We used a machine-learned model to estimate what the named method would give for every value below; these are not calculations or measurements. Some random noise has been added.

Estimated HSE06 puts the neutral binding energy (referenced to the two isolated neutral defects, positive if pairing is favoured) for the 1NN complex of Te at a site normally held by O with Sb occupying one O site in wurtzite ZnO at about 0.7 eV.
For the binding energy (separated minus paired, all defects neutral) for Ag at an interstitial site and substitutional Nb on the B site in adjacent positions in the zinc-blende BAs lattice, the estimated HSE06 value is about 2.8 eV.
Question: For a defect pair in bulk hexagonal BN with one Mn atom in place of a host B atom next to one Zn atom in an interstitial position, what is the pairing energy (isolated neutral defects minus neutral pair, positive if bound) in estimated HSE06? Answer: about 3.3 eV.
The entry for a single Te atom replacing Se next to vanadium substituting for Mo in monolayer MoSe2 records the estimated HSE06 binding energy (energy released when two neutral defects form a neutral pair) as 0.4 eV.
The estimated HSE06 number for the neutral binding energy (referenced to the two isolated neutral defects, positive if pairing is favoured) of one Na atom in an interstitial position and interstitial H on neighbouring sites in BeO (P63mc) is 1.6 eV.
For the first-neighbour pair formed by the Al_Si substitutional defect and one Nb atom in an interstitial position in 4H-SiC, estimated HSE06 gives the neutral binding energy (referenced to the two isolated neutral defects, positive if pairing is favoured) as 3.53 eV.
For In2O3 (Ia-3) containing Ge on the In sublattice and the P_O substitutional defect as nearest neighbours, estimated HSE06 gives the defect-pair binding energy (all species neutral, positive for attraction) as 1.0 eV.
System: the nearest-neighbour configuration of one Al atom in an interstitial position and the Ag interstitial in GaN; functional: estimated HSE06; binding energy (neutral pair relative to its separate neutral parts, positive if bound): about 1.6 eV.
The estimated HSE06 prediction for the binding energy (drop in energy from two distant neutral defects to one neutral pair) of one vanadium atom in place of a host W atom as a nearest neighbour of one Ni atom in an interstitial position in WS2 (P63/mmc) is 1.57 eV.
Method: estimated HSE06; property: neutral complex binding energy; structure: the first-neighbour pair formed by S substituting for O and In substituting for La in La2O3; value: 0.5 eV.
Here the defect binding energy (pair and separate parts all uncharged, positive means bound) for substitutional Ca on the Mo site and the F adatom on neighbouring sites in monolayer MoSe2 is given by estimated HSE06 as 1.07 eV.
In the case of the Sn-on-Si substitution directly beside P on the O sublattice in SiO2 (P3221), the association energy (energy released on pairing, with all species neutral) from estimated HSE06 is 0.3 eV.
Entry for a defect pair in zinc-blende ZnSe with substitutional F on the Se site next to Ru occupying one Zn site: estimated HSE06 neutral complex binding energy = about 0.58 eV.
